Neural-network predictions for real and hypothetical materials (not calculations).

We ran ML-r2SCAN+rVV10 on cubic SrTiO$_3$(100)/tetragonal Rb$_2$HgO$_2$(001) (remark: this method failed a lab check) and found that its work of separation W$_{sep}$ is 1.26 J/m². We ran ML-r2SCAN+rVV10 on K2TiOS2 (P21/c) and found that its ΔH$_f$ is -2.01 eV atom⁻¹. When Pd2Au6Ga (P-1) is calculated with ML-r2SCAN, the estimated E$_g$ is 0.00 eV. We ran an ML model of a dielectric-dependent hybrid+SOC on the interface of β-(Al$_{0.75}$Ga$_{0.25}$)$_2$O$_3$ with β-(Al$_{0.625}$Ga$_{0.375}$)$_2$O$_3$, strained to β-Ga$_2$O$_3$ (010) (remark: this method failed a lab check) and found that its conduction-band edge of β-Al$_{1.25}$Ga$_{0.75}$O$_3$ above that of β-Al$_{1.5}$Ga$_{0.5}$O$_3$ is -0.17 eV.